Machine-learning estimates, not calculations

HfN(100)/CaI2(0001) interface by estimated r2SCAN+rVV10 (remark: this method failed a lab check: work of separation) => work of separation per unit area 0.37 J m⁻²
hexagonal C(0001)/CuGaS2(101) interface by estimated r2SCAN+rVV10 (remark: this method failed a lab check: work of separation) => work of separation per unit area 0.29 J m⁻²
Fm-3m InTe(111) on I-42m Cu2WS4(001) by estimated r2SCAN+rVV10 (remark: this method failed a lab check: work of separation) => work of separation per unit area 0.35 J m⁻²
Ba3V2O8(01-12)/Sb2Se3(100) interface by estimated r2SCAN+rVV10 => work of separation per unit area 0.37 J m⁻²
KAlF4(001)/Sr3SiO(100) interface by estimated r2SCAN+rVV10 => work of separation per unit area 0.52 J m⁻²
Au(111)/hexagonal Co(10-11) interface by estimated r2SCAN+rVV10 => work of separation per unit area 3.05 J m⁻²
YbPd(111)/LaRh(010) interface by estimated r2SCAN+rVV10 => work of separation per unit area 2.18 J m⁻²
CuAu(101) bonded to IrO2(101) (rutile structure) by estimated r2SCAN+rVV10 (remark: this method has passed no lab check, and failed one on pairs that react) => interface separation energy 1.8 J m⁻²
I41md NbAs(101) on Pnma TiB(001) by estimated r2SCAN+rVV10 => work of separation per unit area 4.32 J m⁻²
Ta2Se3(10-1)/La2O2Se(0001) interface by estimated r2SCAN+rVV10 (remark: this method failed a lab check: work of separation) => work of separation per unit area 0.82 J m⁻²
BaAg2(011)/monoclinic MoO2(100) interface by estimated r2SCAN+rVV10 => work of separation per unit area 1.24 J m⁻²
Hf3AlN(010)/MgCl2(0001) interface by estimated r2SCAN+rVV10 (remark: this method failed a lab check: work of separation) => work of separation per unit area 0.34 J m⁻²